These calculated values have been blurred a little, so none is exact.

The approximate r2SCAN functional places the segregation energy (from the interior of Ge) for substitutional Sn on Ge or Si sites at the Ge/Si(001) interface (areal density 0.84 × 10¹⁴ cm⁻²) at 0.0 eV.
Based on approximate r2SCAN, the segregation energy (from the interior of Si0.75Ge0.25) for substitutional Tl on Ge or Si sites at the Si/Si₀.₇₅Ge₀.₂₅(001) heterointerface (areal density 0.83 × 10¹⁴ cm⁻²) (remark: the alloy is an ordered stand-in) is estimated at 0.05 eV.
[approximate r2SCAN] The segregation energy (from the interior of Ge) for the Cu interstitial at the interface between Ge and the Si(001) substrate (areal density 1.69 × 10¹⁴ cm⁻²) (remark: another sort of site lies lower) is about -0.53 eV.
For Ga in place of Ge or Si at the interface of Si0.5Ge0.5 on Si(111) (1.95×10¹⁴ per cm²) (remark: the alloy is an ordered stand-in), the approximate r2SCAN segregation energy (from the interior of Si) is -0.28 eV.
Result for substitutional Tl on Ge or Si sites at the Ge/Si(111) interface (areal density 1.95 × 10¹⁴ cm⁻²), approximate r2SCAN level, segregation energy (from the interior of Si): about -0.4 eV.
